Properties predicted by machine learning

* La4Mg2Cu10S13 (No. 121): ML-DFT-HSE06 predicted E_gap 2.31 eV